At the ML-r2SCAN+rVV10 shifted to the HSE06 gap level, tetragonal Fr2NaNbTe4 (francium sodium niobium telluride) (I-42m) shows a c-axis refractive index at 589 nm of 3.01.